Sc5Sn3/GaSb(100) contact; ML-r2SCAN with HSE06 band edges (remark: this method failed a lab check); Schottky barrier to the conduction band 0.25 eV
La5Si3/AlN(000-1) contact; ML-r2SCAN with HSE06 band edges (remark: this method failed a lab check); Schottky barrier to the conduction band 2.76 eV
Ni5Ga3/InAlAs2(001) contact; ML-r2SCAN with HSE06 band edges (remark: this method failed a lab check); Schottky barrier to the conduction band 0.61 eV
Nb3Sn/ZnO(0001) contact; ML-r2SCAN with HSE06 band edges (remark: this method failed a lab check); Schottky barrier to the conduction band -0.58 eV
Hf2Si/N-terminated diamond(100) contact; ML-r2SCAN with HSE06 band edges (remark: this method failed a lab check); Schottky barrier to the conduction band 3.41 eV
TaPt3 on InAs(110); ML-r2SCAN with HSE06 band edges (remark: this method failed a lab check); Schottky barrier to the conduction band -0.43 eV
WIr/Si(110) contact, with interfacial S; ML-r2SCAN with HSE06 band edges (remark: this method failed a lab check); Schottky barrier to the conduction band 0.47 eV
Be/3C-SiC(100) contact; ML-r2SCAN with HSE06 band edges (remark: this method failed a lab check); Schottky barrier to the conduction band 0.18 eV
Sc5Si3/Ga2AsP(110) contact; ML-r2SCAN with HSE06 band edges (remark: this method failed a lab check); Schottky barrier to the conduction band 0.85 eV
PdSn/GaN(10-10) contact; ML-r2SCAN with HSE06 band edges (remark: this method failed a lab check); Schottky barrier to the conduction band 1.27 eV
La2Ni3 on InAlAs2(001); ML-r2SCAN with HSE06 band edges (remark: this method failed a lab check); Schottky barrier to the conduction band 0.14 eV
YB2/GaN(000-1) contact; ML-r2SCAN with HSE06 band edges (remark: this method failed a lab check); Schottky barrier to the conduction band -0.28 eV
Ti3Pt5/GaN(000-1) contact; ML-r2SCAN with HSE06 band edges (remark: this method failed a lab check); Schottky barrier to the conduction band 1.12 eV
YRh2 on AlGaN2(000-1); ML-r2SCAN with HSE06 band edges (remark: this method failed a lab check); Schottky barrier to the conduction band 1.13 eV
ScPd3/GaAs(100) contact; ML-r2SCAN with HSE06 band edges (remark: this method failed a lab check); Schottky barrier to the conduction band 0.51 eV
Sc5Si3/Si(100) contact, with interfacial As; ML-r2SCAN with HSE06 band edges (remark: this method failed a lab check); Schottky barrier to the conduction band 0.18 eV
Ag3Sn on c-BN(001); ML-r2SCAN with HSE06 band edges (remark: this method failed a lab check); Schottky barrier to the conduction band 3.24 eV
Ta2B/InP(100) contact; ML-r2SCAN with HSE06 band edges (remark: this method failed a lab check); Schottky barrier to the conduction band 0.37 eV
Sr5Ge3 on Ge(111); ML-r2SCAN with HSE06 band edges (remark: this method failed a lab check); Schottky barrier to the conduction band 0.63 eV
FeNi3 on c-BN(110); ML-r2SCAN with HSE06 band edges (remark: this method failed a lab check); Schottky barrier to the conduction band 3.04 eV
CoGa/H-terminated diamond(100) contact; ML-r2SCAN with HSE06 band edges (remark: this method failed a lab check); Schottky barrier to the conduction band 4.91 eV
Zr/N-terminated diamond(111) contact; ML-r2SCAN with HSE06 band edges (remark: this method failed a lab check); Schottky barrier to the conduction band 3.46 eV
ScSb on Ge(110); ML-r2SCAN with HSE06 band edges (remark: this method failed a lab check); Schottky barrier to the conduction band 0.49 eV
NbB2 on Si(110), with segregated S; ML-r2SCAN with HSE06 band edges (remark: this method failed a lab check); Schottky barrier to the conduction band 0.33 eV